{"compound": "AgTi2Hf", "space_group": "P4/mmm", "method": "ML-r²SCAN", "plasma frequency [eV]": 2.9}
{"compound": "RhYSbO", "space_group": "P4/nmm", "system": "(0 0 1) surface", "method": "ML-RPBE", "adsorption energy of N by RPBE [eV]": 0.2}
{"compound": "BiLuO3/KTaO3 heterojunction, coherently strained to (001)-oriented BiScO3", "method": "an ML model of a dielectric-dependent hybrid + spin-orbit coupling", "remark": "this method failed a lab check", "hole barrier from the first layer into the second [eV]": 1.0}
{"compound": "Pm-3m KZnF3(100) on P21/c ZrO2(110)", "method": "ML-r²SCAN+rVV10", "remark": "this method failed a lab check", "work of separation [J/m²]": 1.6}
{"compound": "In0.25Ga0.75N/Al0.75Ga0.25N heterojunction, coherently strained to (0001)-oriented AlN", "method": "ML-HSE06 + spin-orbit coupling", "remark": "this method failed a lab check", "hole barrier from the first layer into the second [eV]": 1.0}
{"compound": "Tl2Te5", "space_group": "Cc", "method": "ML-r²SCAN+rVV10", "predicted band gap [eV]": 0.5}
{"compound": "IrLa6S5", "space_group": "C2/m", "system": "V(S)^{0} defect, under sulfur-rich conditions", "method": "ML-r²SCAN", "formation energy [eV]": 5.0}
{"compound": "Pt2Si on AlN(0001)", "method": "ML-r²SCAN with HSE06 band edges", "remark": "this method failed a lab check", "electron barrier [eV]": 3.0}
{"compound": "Ba0.5Pb0.5HfO3/KTaO3 on BaZr0.75Sn0.25O3(001)", "method": "an ML model of a dielectric-dependent hybrid + spin-orbit coupling", "remark": "this method failed a lab check", "electron barrier from the first layer into the second [eV]": -1.3}
{"compound": "Cu(111)/orthorhombic perovskite-type NaTaO3(010) interface", "method": "ML-r²SCAN+rVV10 with HSE06 band edges", "electron barrier [eV]": 0.6}
{"compound": "glassy Te49Se28As16Ge7", "method": "an ML model of a learned potential", "density [g/cm³]": 5.0}
{"compound": "In2Mg5S8", "space_group": "P-3m1", "system": "V(S)^{0} defect, under sulfur-rich conditions", "method": "ML-r²SCAN+rVV10", "formation energy [eV]": 1.8}